README: all listed values are machine-learned estimates of what the stated method would give and should not be cited as calculations or measurements. Some random noise has been added.

The entry for the W (110)/Al2SiO5 (001) (andalusite type) stack with a sheet density of 3.3e14 fluorine atoms per cm² between the layers (remark: not checked against measurements) records the ML-DFT (r2SCAN) relaxed interfacial work of separation as 1.2 J/m^2.
ML-hybrid DFT (HSE06) puts the association energy for neutral pair from neutral constituents (energy released on pairing) for nitrogen-site bismuth paired with aluminum-site sodium in wurtzite aluminum nitride (P63mc, No. 186) at 3.6 eV.
The total binding energy that ML-hybrid DFT (HSE06) assigns to the vacancy-centred MgAs3V cluster in Si-I (remark: all defects neutral) is 7.64 eV.
Turning to NiAl (110) bonded to HfN (001) (rock salt type) with 3.3 sulfur atoms per square nanometre in between (remark: this method has passed no lab check, and failed one on pairs that react), the ML-r²SCAN+rVV10 interfacial work of separation amounts to 1.7 J/m^2.
Going by ML-DFT (r2SCAN), the relaxed adhesion energy (work per area to split the interface, minimized over which surface keeps the impurity) for the La (111)/TiN (001) (rock salt type) interface after the addition of boron at 1.00 monolayer coverage (remark: not checked against measurements) should be 1.7 J/m^2.
The energy of segregation (dopant at the optimal interface site minus dopant in the semiconductor) for phosphorus occupying one Ge site in the interfacial region of Ti (hcp)/Ge (001) (remark: an idealized interface), according to ML-DFT (r2SCAN), is -2.50 eV.
The short answer is that the ML-DFT (r2SCAN) interfacial work of separation (both surfaces relaxed, impurity retained by the one that binds it more strongly) for the interface between Rh (111) and IrO2 (110) (rutile type) containing 6.7e14 atoms/cm² of hydrogen (remark: not checked against measurements) is 1.2 J/m^2.
Entry for a vacant O site paired with substitutional Bi on the Ge site in rutile GeO₂ (P4₂/mnm, tetragonal): ML-hybrid DFT (HSE06) binding energy (positive if they attract) (between neutral defects) = about 2.3 eV.
Next is ZrSiO4 (101) (zircon type) coated with Sn (100), with a sheet density of 5.7e14 fluorine atoms per cm² at the boundary (remark: not checked against measurements), where ML-DFT (r2SCAN) puts the relaxed separation work at 1.46 J/m^2.
Note on the Mo_i defect bound to a dopant-vacancy complex of composition SiV in diamond-cubic Ge (Fd-3m): sequential binding energy (energy with which the preformed neutral cluster holds one further neutral interstitial) with ML-hybrid DFT (HSE06) is about 3.8 eV.
The ML-hybrid DFT (HSE06) result for the pairing energy for neutral pair from neutral constituents (isolated defects minus complex) of the complex formed by interstitial tantalum and interstitial vanadium in monoclinic IGZO (P2/m, long-range-ordered alloy) is about 0.3 eV.
What does ML-DFT (r2SCAN) give for the work of separation (relaxed, with the impurity staying on whichever surface gives the lower energy) of an overlayer of Al (111) on TiSi-terminated Ti5Si3 (0001) (Mn5Si3 type) with 6.3e14 atoms/cm² of manganese at the buried interface (remark: not checked against measurements)? 3.12 J/m^2.
[ML-DFT (r2SCAN)] The bulk-to-interface segregation energy for interstitial sulfur at the buried interface of ScPd3-covered Si (001) (remark: an idealized interface) is about -2.0 eV.
Estimated incremental interstitial binding energy for an extra boron atom between lattice sites added to a single B2V defect in diamond-cubic Ge (Fd-3m) (remark: all defects neutral) (ML-hybrid DFT (HSE06)): about 5.4 eV.
At the ML-r²SCAN+rVV10 level, the impurity-modified work of separation for Si3N4 (0001) (β-silicon nitride structure) coated with Re (0001), with carbon at a coverage of 0.14 ML at the boundary (remark: this method failed its lab check) is 3.10 J/m^2.
Note that the ML-hybrid DFT (HSE06) binding energy (positive if they attract) (between neutral defects) for a defect pair of a Pt substitutional and a B substitutional in α-Ge is 0.1 eV.
With exchange and correlation described by ML-r²SCAN+rVV10, the separation energy per unit area (after relaxation, impurity kept on the side that minimizes the energy) for Cr (110) in contact with NbO (110) (niobium monoxide type) across an interface containing 13.3 hydrogen atoms per square nanometre (remark: this method has passed no lab check, and failed one on pairs that react) is about 2.4 J/m^2.
Modelling Al on Ga's site next to Te on As's site in zinc-blende GaAs (F-43m) with ML-hybrid DFT (HSE06), one finds that the binding energy of the complex (neutral pair from neutral constituents, energy cost of separating the pair) is 0.52 eV.
